# Learned estimates of DFT results for known or invented materials

We ran ML-r2SCAN+rVV10 on a learned potential's paths on migration of the Al vacancy in ordered Ga0.5Al0.5Sb (#115) (ion charge: 3, path: the easiest) and found that its migration energy barrier is 1.76 eV.
We ran ML-r2SCAN+rVV10 on a learned potential's paths on Se hopping between interstitial positions in Bi8Nb10Se3 (#200) (path: the easiest) and found that its migration energy barrier is 0.87 eV.
We ran ML-r2SCAN on a learned potential's paths on Zn hopping between interstitial positions in Zn2BeO3 (#166) (ion charge: 2, path: the easiest) and found that its migration energy barrier is 0.46 eV.
When migration of the Mg vacancy in magnesium oxide (#186) (ion charge: 2, path: the easiest) is calculated with ML-r2SCAN on a learned potential's paths, the migration energy barrier is 1.23 eV.